compound & space group & system & functional & remark & result \\
\hline
rhombohedral ScGaO3 & R-3 & point defect O(i), growth conditions giving the lowest defect formation energy & ML-r²SCAN with HSE06 band edges & further charges may be stable & formation energy with the Fermi level at midgap 2.99 eV \\
monoclinic Ba3Sb2S7 & C2/c & point defect Cl(S), growth conditions giving the lowest defect formation energy & ML-r²SCAN+rVV10 with HSE06 band edges & further charges may be stable & formation energy with the Fermi level at midgap 0.88 eV \\
Rh2O3 & Pbcn & As on O's site, in the growth that favours it most & ML-r²SCAN with HSE06 band edges & further charges may be stable & formation energy with the Fermi level at midgap 3.56 eV \\
La3YO6 & Cmc21 & interstitial La, in the growth that favours it most & ML-r²SCAN with HSE06 band edges & further charges may be stable & formation energy with the Fermi level at midgap -0.41 eV \\
tetragonal Y4Si2O7S3 & I4_1/amd & point defect Nb(Si), growth conditions giving the lowest defect formation energy & ML-r²SCAN with HSE06 band edges & further charges may be stable & formation energy with the Fermi level at midgap 2.03 eV \\
Mg8Be3ZnS12 & R-3m & Zn on S's site, in the growth that favours it most & ML-r²SCAN+rVV10 with HSE06 band edges & further charges may be stable & formation energy with the Fermi level at midgap 2.61 eV \\
tetragonal ZnAl2GeN4 & I-42m & point defect Te(Ge) & an ML model of the study of a defect (r²SCAN, against HSE06's band edges) & further charges may be stable & E_f(defect) at EF = (EV + EC)/2 for the most favorable chemical potentials 6.23 eV \\
Zn2Sn2SbP3 & C2 & interstitial Al & an ML model of the study of a defect (r²SCAN+rVV10, against HSE06's band edges) & further charges may be stable & E_f(defect) at EF = (EV + EC)/2 for the most favorable chemical potentials 3.33 eV \\